# A fitted model's guesses for real and hypothetical materials (not calculations)

Formula  Space group  System  Theory  Remark  Formation energy of the defect with the Fermi level at mid-gap, under growth conditions that favour it [eV]
Hg4BeSe5  I-4  interstitial H  an ML model of the study of a defect (r2SCAN+rVV10, against HSE06's band edges)  further charges may be stable  0.88